Surrogate-model predictions

## ZnTe, Hf atom at an interstitial site [+1], zinc-blende
ML-estimated r2SCAN results
long-range migration barrier: 1.62 eV

## ceria (CeO2), Cl_O-Re_Ce pair
estimated HSE06 results
binding energy (attraction positive) for Cl_O(+3) + Re_Ce(+3) → Cl_O–Re_Ce(+6): -0.69 eV